{"compound": "CoNiIn2", "space_group": "Fm-3m", "method": "ML-r2SCAN meta-GGA", "energy gain of the FM state over the most stable alternative spin configuration [meV per magnetic atom]": 19}
{"compound": "Tm2NiSn6", "space_group": "Cmmm", "method": "ML-r2SCAN meta-GGA", "Im ε_inter at ħω = 2 eV": 23}
{"compound": "Sr3Ce2ThAs2P4", "space_group": "C2/m", "method": "ML-r²SCAN with spin–orbit coupling", "energy separation of the spin-split conduction bands [meV]": 0}
{"compound": "ZrVO4", "space_group": "Cm", "method": "ML-r2SCAN meta-GGA", "electron polaron mass [m_e]": 5}